Learned estimates of DFT results for possibly hypothetical materials.

Crystal; Theory; Remark; Schottky barrier Φn [eV]
MoAl5 on Si(111); ML-r2SCAN with HSE06 band edges; this method failed a lab check; 0.54
Hf₅Ge₃/ZnS(110) metal-semiconductor junction; ML-r2SCAN with HSE06 band edges; this method failed a lab check; 1.02
Ni₄B₃/AlN(101̄0) metal-semiconductor junction; ML-r2SCAN with HSE06 band edges; this method failed a lab check; 2.63
MoRh₃/AlGaN₂(0001̄) metal-semiconductor junction; ML-r2SCAN with HSE06 band edges; this method failed a lab check; 2.12
YGa₆/β-Ga₂O₃(100) metal-semiconductor junction; ML-r2SCAN with HSE06 band edges; this method failed a lab check; 0.15
Mo2B on BeTe(110); ML-r2SCAN with HSE06 band edges; this method failed a lab check; 1.56
Pd₅In₃/GaN(0001) metal-semiconductor junction; ML-r2SCAN with HSE06 band edges; this method failed a lab check; 1.06
ScPt/SiGe(110) metal-semiconductor junction; ML-r2SCAN with HSE06 band edges; this method failed a lab check; 0.57
PtBi on AlN(10-10); ML-r2SCAN with HSE06 band edges; this method failed a lab check; 3.31
ZrNi₂Si₂/InGaP₂(001) metal-semiconductor junction; ML-r2SCAN with HSE06 band edges; this method failed a lab check; 0.85
YS/CdS(0001̄) metal-semiconductor junction; ML-r2SCAN with HSE06 band edges; this method failed a lab check; 0.13
MnNi₃/ZnS(001) metal-semiconductor junction; ML-r2SCAN with HSE06 band edges; this method failed a lab check; 1.33